Estimates, from a fitted model

# ML-estimated elastic constant c11 [GPa]; ML-estimated heat conductivity [W/(m K)]
B2Pd | 327 44.8
Sr0.01Pb0.99O1.968 | 159 10.6
CrHfRu | 312 24.5
Ba0.67Sr0.33MnO3 | 194 2.20
Ag12CdSe16Te3 | 61 1.15
AlNiFe | 209 25.1
Fe0.23Ni0.77 | 244 126
Tl0.05Kr0.95 | 6.3 2.18
Rb2PtBr6 | 20.5 0.65
La0.96Au0.04 | 42.5 8.3
Mo3Sb4.8Te2.2 | 175 4.06